Surrogate-model predictions

4H-SiC, mobile interstitial Ta with charge +2 by ML-predicted HSE06 → kinetic barrier to long-range diffusion 2.21 eV